# Machine-learning estimates for materials that may not exist (not calculations)

(101)-oriented tetragonal CaLi2Ge2 surface (I4/mmm) / ML-r²SCAN / surface energy 0.79 J/m²